Read every value below as a machine-learned estimate of what the stated method would give, not as a calculation or measurement. Some random noise has been added.

If you need the E_bind (neutral pair from neutral constituents, positive means attraction) for As substituting for Ge adjacent to vanadium substituting for Ge in zinc-blende Si₀.₅Ge₀.₅ (ordered arrangement of the alloy atoms), ML-predicted HSE06 gives about 1.0 eV.
We report the ML-predicted HSE06 binding energy (neutral defects, energy released on pairing) for the tin–beryllium complex (SnGe–BeGe) in zinc-blende Si₀.₅Ge₀.₅ (modeled as an ordered alloy) as 0.1 eV.
Our ML-predicted HSE06 estimate of the binding energy (positive if they attract) (between neutral defects) for interstitial Cr next to interstitial Ru in zinc-blende SiGe (F-43m, an ordered alloy) is about 0.9 eV.
Within the ML-predicted HSE06 approximation, the binding energy (positive if they attract) (between neutral defects) for a vacancy–Mo defect pair (V_{Si}–Mo_{i}) in diamond cubic Si takes the value 2.7 eV.
Density functional theory with ML-predicted HSE06 puts the Eb (neutral defects, energy cost of separating the pair) for a substitutional O atom complexed with Cr in an interstitial position in Si at 2.2 eV.
